These calculated values have been blurred a little, so none is exact

approximate HSE06 hybrid DFT predicts that Sn incorporated on the In sublattice complexed with N incorporated on the P sublattice in ZB indium phosphide has a binding energy (positive if they attract) (N_P(0) + Sn_In(+1) → N_P–Sn_In(+1)) of -0.02 eV.
approximate HSE06 hybrid DFT gives the H interstitial complexed with Cl incorporated on the Se sublattice in zinc-blende ZnSe (remark: Cl_Se–H_i(+2) is lower with its parts further apart) a transition level above valence band (+2/0) of 1.69 eV.
approximate HSE06 hybrid DFT predicts that Al on La's site next to Si on La's site in hexagonal La2O3 (P-3m1) has a binding energy (positive if they attract) (Al_La(0) + Si_La(-1) → Al_La–Si_La(-1)) of 0.03 eV.
approximate HSE06 hybrid DFT gives a vacancy of Si next to interstitial O in diamond cubic Si (Fd-3m) a binding energy (positive if they attract) (between neutral defects) of 2.19 eV.
approximate HSE06 hybrid DFT predicts that Zr interstitial migration in zinc-blende gallium phosphide (F-43m, no. 216) (charge state +1, unpaired electrons: 3) (remark: If the spin changes on the way, to 1 unpaired electrons, the barrier in r2SCAN could be as low as 1.49 eV; If the spin changes on the way, to 1 unpaired electrons, the barrier in HSE06 could be as low as 1.59 eV) has a migration barrier (in all three dimensions) of 2.7 eV.
approximate HSE06 hybrid DFT gives Y incorporated on the Zr sublattice complexed with Ga incorporated on the Hf sublattice in ordered Hf0.5Zr0.5O2 (Pc, no. 7) (modeled as an ordered alloy) a transition level above valence band (0/-2) of 1.7 eV.
approximate HSE06 hybrid DFT gives a Ga vacancy complexed with Ca incorporated on the Ga sublattice in beta-gallium oxide (remark: Ca_Ga–v_Ga(-4) may not be converged; Ca_Ga–v_Ga can rearrange into a lower defect; v_Ga can rearrange into a lower defect) a binding energy (positive if they attract) (Fermi level at the conduction band's bottom) of -0.98 eV.
approximate HSE06 hybrid DFT gives Sc incorporated on the Ga sublattice complexed with Be incorporated on the Ga sublattice in wurtzite gallium nitride (P63mc, no. 186) a binding energy (positive if they attract) (between neutral defects) of 0.21 eV.
approximate HSE06 hybrid DFT predicts that Y incorporated on the Zr sublattice complexed with N incorporated on the O sublattice in m-zirconia has a transition level below conduction band (+3/+1) of 3.14 eV.
approximate HSE06 hybrid DFT gives O-vacancy-assisted migration of O-site C in polar orthorhombic hafnium oxide (Pca21, no. 29) (charge state 0) a migration barrier (along [0 0 1]) of 1.82 eV.
approximate HSE06 hybrid DFT gives a Si vacancy complexed with B incorporated on the Si sublattice in zinc-blende Si0.5Ge0.5 (modeled as an ordered alloy) (remark: B_Si–v_Si can rearrange into a lower defect; B_Si(-1) can rearrange into a lower defect) a binding energy (positive if they attract) (between neutral defects) of 1.02 eV.
approximate HSE06 hybrid DFT predicts that a N vacancy complexed with C incorporated on the N sublattice in beta-silicon nitride (remark: C_N–v_N(-4) may not be converged; at or just beyond a band edge in HSE06) has a transition level below conduction band (-3/-4) of -0.12 eV.